The following values are all machine-learning estimates of the named functional's results, rather than calculations or measurements. Some random noise has been added.

What does estimated HSE06 give for the trapping energy (energy released when the neutral cluster binds one more neutral interstitial) of one Fe atom in an interstitial position added to a vacancy with four Be on neighbouring lattice sites in silicon? 2.3 eV.
For a system consisting of a defect pair in SiGe, ordered as zinc blende (the real alloy is random) with the S interstitial next to a single Ca atom replacing Si (remark: all defects neutral), the estimated HSE06 pair binding energy is about 1.7 eV.
For Ge (Fd-3m) with a monovacancy sitting right next to S on a host lattice site, estimated HSE06 gives the pair binding energy (neutral charge states, negative if unbound) as about 2.0 eV.
Checked the estimated HSE06 complex binding energy (sum of the two neutral formation energies minus that of the neutral pair) for the O_Ge substitutional defect directly beside Y substituting for Si in SiGe (F-43m) and got 3.73 eV.
For reference, the estimated HSE06 pair binding energy (energy of the isolated neutral defects minus that of the neutral pair) for Si (Fd-3m) containing the W_Si substitutional defect and Y on a host lattice site as nearest neighbours is 2.6 eV.
In the estimated HSE06 description of interstitial C bound to the P2V complex in germanium, the attachment energy (one extra neutral interstitial joining a neutral cluster, positive if bound) is 3.0 eV.
We consider the GeSeV complex in silicon, for which the estimated HSE06 total association energy (energy released when the vacancy and all dopants come together, all species neutral) is 3.4 eV.
The incremental binding energy (separate cluster and interstitial minus the combined complex, all neutral) obtained with estimated HSE06 for an interstitial Li atom attached to a cluster of one P substituted next to a vacancy in Si is 2.4 eV.
With the estimated HSE06 functional, the sequential binding energy (energy with which the preformed neutral cluster holds one further neutral interstitial) for an extra Ni atom between lattice sites trapped by a vacant site bordered by three S in substitutional positions in Ge (Fd-3m) works out to 2.1 eV.
With the estimated HSE06 functional, the overall cluster binding energy (all species neutral, positive when more stable than the fully separated parts) for a vacancy decorated with two Ga on adjacent substitutional sites in germanium works out to about 1.03 eV.
Entry for a pair of adjacent defects in Si (Fd-3m) comprising one Mo atom in place of a host Si atom and substitutional Sc on the Si site: estimated HSE06 neutral-state binding energy = 2.5 eV.
In the estimated HSE06 description of the Ga_Ge substitutional defect directly beside Sc substituting for Ge in SiGe, ordered as zinc blende (the real alloy is random), the neutral-pair binding energy is 0.2 eV.
Going by estimated HSE06, the binding energy (cost of moving the two defects far apart, all species neutral) for O on a host lattice site immediately neighbouring an interstitial Pt atom in silicon should be 2.25 eV.
In this work, the defect-pair binding energy (all species neutral, positive for attraction) for a complex of Sc at an interstitial site and one Ga atom in place of a host Ge atom at nearest-neighbour separation in SiGe (F-43m) at the estimated HSE06 level is 1.4 eV.
In the case of one Sn atom in place of a host Ge atom adjacent to the Ru interstitial in germanium, the binding energy (separated minus paired, all defects neutral) from estimated HSE06 is about 0.30 eV.
For the vacancy-dopant cluster Se2BeV in germanium, we find the estimated HSE06 total binding energy (energy released on assembling the neutral cluster from isolated neutral defects) to be 5.1 eV.
